ML-RPBE predicts that the (11-20) surface of Zr4Fe7Si (space group P-3m1) has an adsorption energy of O by RPBE of -2.49 eV.

ML-HSE06 + SOC predicts that In0.875Ga0.125As/Zn0.8125Mg0.1875Se0.8125Te0.1875 on GaAs(001) (remark: this method failed a lab check) has an electron barrier from the first layer into the second of 0.83 eV.

ML-r2SCAN meta-GGA predicts that orthorhombic Fe₂NiSi₃ (100) (space group Cmmm, orthorhombic) has a work function of 4.82 eV.

ML-r2SCAN meta-GGA predicts that trigonal Sc₃BiO₆ (112̄2) (space group P3, trigonal) has a surface energy of 1.04 J/m2.

ML-r2SCAN meta-GGA gives amorphous Ga₂O₃-In₂O₃-SnO₂-Ta₂O₅ (molar ratio 35.7:28.7:26.1:9.6) (remark: a learned potential made the glass) a static dielectric constant of 14.6.

ML-r2SCAN+rVV10 predicts that a dilute Fe solute in Sb (space group R-3m) has a heat of solution from its element of 1.74 eV.

ML-r2SCAN meta-GGA predicts that trigonal Nb₃Co₂Ni (space group P3̄m1, trigonal) has an energy of formation of -0.07 eV/atom.

ML-r2SCAN meta-GGA gives monoclinic ZnFeOTe (space group P2₁/m, monoclinic) (remark: without LO-TO splitting) a top optical phonon of 512 cm-1.